Neural-network predictions for materials that may not exist

Sb₂S₃ (P2₁/c, #14) by ML-r2SCAN and r2SCAN+rVV10 => ionic permittivity 6.7
La₂Ba (P3̄m1, #164) by ML-r²SCAN => mean interband ε2 from 800 to 2500 nm 42.7
Sr₅Sb₃H (I4/mcm, #140) by ML-r2SCAN+rVV10 shifted to the HSE06 gap => refractive index at long wavelengths 2.92
CuMnGe3N5 (P21/c) by ML-r²SCAN => magnetic moment 0.000 μB/atom